Formula & Space group & Method & Average electron effective mass [m_e] \\
\hline
ordered Ga0.75Al0.25N & No. 8 & ML-HSE06 with spin-orbit coupling where it matters, over all directions & 0.237 \\
ordered In0.75Ga0.25Se & No. 156 & ML-r²SCAN & 0.159 \\